Compound & Symmetry & Functional & N(E$_F$) [per eV per atom] \\
\hline
Ca3Sc6PtB2 & R-3m & ML-r²SCAN & 0.80 \\
La$_5$Ni$_5$Al$_2$ & C2/m, no. 12 & ML-r²SCAN & 0.76 \\
YIrPd4 & Cmmm & ML-r²SCAN & 0.72 \\
Mg$_6$NbIn & P4/mmm, no. 123 & ML-r²SCAN & 0.408 \\
Al$_2$Ge$_7$ & P$\bar{6}$m2, no. 187 & ML-r²SCAN & 0.151 \\
Ti2MoAl & P4/mmm & ML-r²SCAN & 0.587 \\
HgMgTe$_2$ & R$\bar{3}$m, no. 166 & ML-r²SCAN+rVV10 & 0.252 \\
MgSc2In2 & P4/mbm & ML-r²SCAN & 0.62 \\